{"formula": "monoclinic Cs₂Cu₃P₄O₁₂F₄", "sg": "P2₁/c", "xc": "ML-r2SCAN meta-GGA", "remark": "without LO-TO splitting", "highest zone-center phonon [cm⁻¹]": 1228}
{"formula": "cubic Ba₂CeSnO₆ (barium cerium tin oxide)", "sg": "Fm3̄m", "xc": "ML-r2SCAN meta-GGA", "remark": "without LO-TO splitting", "highest zone-center phonon [cm⁻¹]": 743}
{"formula": "In8SiSnSe16", "sg": "I-4", "xc": "ML-r2SCAN+rVV10", "remark": "without LO-TO splitting", "highest zone-center phonon [cm⁻¹]": 392}
{"formula": "rhombohedral Al₇Ge₂Sn₇", "sg": "R3m", "xc": "ML-r2SCAN meta-GGA", "remark": "without LO-TO splitting", "highest zone-center phonon [cm⁻¹]": 329}
{"formula": "tetragonal Fr₆MnAl₂H₁₄ (francium manganese aluminum hydride)", "sg": "I4/mcm", "xc": "ML-r2SCAN meta-GGA", "remark": "without LO-TO splitting", "highest zone-center phonon [cm⁻¹]": 1653}
{"formula": "trigonal BaCaAg₂P₂ (barium calcium silver phosphide)", "sg": "P3̄m1", "xc": "ML-HSEsol", "remark": "without LO-TO splitting", "highest zone-center phonon [cm⁻¹]": 258}
{"formula": "monoclinic Ti₄S (titanium sulfide)", "sg": "P2/c", "xc": "ML-r2SCAN+rVV10", "remark": "without LO-TO splitting", "highest zone-center phonon [cm⁻¹]": 393}
{"formula": "rhombohedral ordered SrSe₀.₇₅S₀.₂₅", "sg": "R3̄m", "xc": "ML-r2SCAN+rVV10", "remark": "without LO-TO splitting", "highest zone-center phonon [cm⁻¹]": 227}
{"formula": "tetragonal Ba₂Cr₃As₂O₂", "sg": "I4/mmm", "xc": "ML-r2SCAN meta-GGA", "remark": "without LO-TO splitting", "highest zone-center phonon [cm⁻¹]": 430}
{"formula": "YSbO3", "sg": "R-3", "xc": "ML-r2SCAN meta-GGA", "remark": "without LO-TO splitting", "highest zone-center phonon [cm⁻¹]": 684}
{"formula": "orthorhombic Hg₂CdS₃ (mercury cadmium sulfide)", "sg": "Cmc2₁", "xc": "ML-r2SCAN meta-GGA", "remark": "without LO-TO splitting", "highest zone-center phonon [cm⁻¹]": 292}
{"formula": "orthorhombic NaLaGaPbF₉", "sg": "P2₁2₁2₁", "xc": "ML-r2SCAN meta-GGA", "remark": "without LO-TO splitting", "highest zone-center phonon [cm⁻¹]": 529}
{"formula": "orthorhombic BeI₂ (beryllium iodide)", "sg": "Ibam", "xc": "ML-r2SCAN+rVV10", "remark": "without LO-TO splitting", "highest zone-center phonon [cm⁻¹]": 509}
{"formula": "rhombohedral ScAgO₂ (scandium silver oxide)", "sg": "R3̄m", "xc": "ML-HSE06 hybrid DFT", "remark": "without LO-TO splitting", "highest zone-center phonon [cm⁻¹]": 652}
{"formula": "hexagonal La₃CuGeSe₇", "sg": "P6₃", "xc": "ML-r2SCAN+rVV10", "remark": "without LO-TO splitting", "highest zone-center phonon [cm⁻¹]": 300}
{"formula": "trigonal Pb₂CaS₃ (lead calcium sulfide)", "sg": "P3̄m1", "xc": "ML-r2SCAN+rVV10", "remark": "without LO-TO splitting", "highest zone-center phonon [cm⁻¹]": 268}